Predictions of a model fitted to DFT for possibly hypothetical materials (not simulated directly):

According to ML-HSE06 hybrid DFT, CuSi$_{2}$Te$_{3}$CSe in C2/c has a predicted SOC-corrected minimum direct gap of 1.12 eV. At the ML-r²SCAN+rVV10 level, AcTlSeS in R3m shows a predicted SOC-corrected minimum direct gap of 2.44 eV. According to ML-r²SCAN+rVV10, La$_{2}$YRb$_{3}$Te$_{6}$ in C2/m has a predicted SOC-corrected minimum direct gap of 2.07 eV. According to ML-r2SCAN meta-GGA, AuYCeF$_{6}$ in Pnma has a predicted SOC-corrected minimum direct gap of 0.77 eV. At the ML-HSE06 hybrid DFT level, BaAg4Te3 in Cmcm shows a predicted SOC-corrected minimum direct gap of 0.62 eV. According to ML-HSE06 hybrid DFT, SnNa$_{2}$GeSe$_{4}$ in Cm has a predicted SOC-corrected minimum direct gap of 1.97 eV. According to ML-HSE06 hybrid DFT, TiAg2Pd2Cl6O20 in P-1 has a predicted SOC-corrected minimum direct gap of 3.11 eV. At the ML-HSE06 hybrid DFT level, Li2Pb2US6 in C2/m shows a predicted SOC-corrected minimum direct gap of 1.73 eV.